# Learned estimates of DFT results for known or invented materials

With ML-HSE06 hybrid DFT, we obtain for Br on Se's site in BaCuScTe2Se in Cmcm (remark: further charges may be stable) a transition level above valence band (0/-1) of 1.30 eV.
Calculations on an As$_\text{Si}$ center in monoclinic silicon disulfide in P2$_1$/c with ML-r²SCAN+rVV10 with HSE06 band edges (remark: further charges may be stable) yield a transition level above valence band (0/-1) of 2.17 eV.
With ML-r²SCAN+rVV10 with HSE06 band edges, we obtain for a v$_\text{Sn}$ center in trigonal Sn$_2$I$_3$Br in P-3m1 (remark: further charges may be stable) a transition level above valence band (0/-1) of 0.42 eV.
With ML-HSE06 hybrid DFT, we obtain for O vacancy in C9H7VO4Zn in C2/c (remark: further charges may be stable) a transition level above valence band (0/-1) of 3.68 eV.
Calculations on a v$_\text{F}$ center in orthorhombic barium hexafluorostannate in Cmme with ML-HSE06 hybrid DFT (remark: further charges may be stable) yield a transition level above valence band (0/-1) of 5.65 eV.
With ML-r²SCAN with HSE06 band edges, we obtain for a Cu$_\text{O}$ center in monoclinic strontium molybdate in P2$_1$/c (remark: further charges may be stable) a transition level above valence band (0/-1) of 4.54 eV.
With ML-HSE06 hybrid DFT, we obtain for a Mg$_\text{Sc}$ center in monoclinic ScLa$_3$N$_4$ in Cm (remark: further charges may be stable) a transition level above valence band (0/-1) of 0.28 eV.
Calculations on a Cd$_\text{Y}$ center in orthorhombic CsYCdTe$_3$ in Cmcm with ML-r²SCAN+rVV10 with HSE06 band edges (remark: further charges may be stable) yield a transition level above valence band (0/-1) of 0.37 eV.